Machine-learning estimates for real and hypothetical materials:

formula & space group & method & average lattice thermal conductivity κL at 300 K without isotope scattering (Boltzmann transport equation, r2SCAN) [W/(m·K)] \\
\hline
B3 Ca3 Ge2 Nb1 O14 & P321 & ML-r2SCAN meta-GGA & 1.64 \\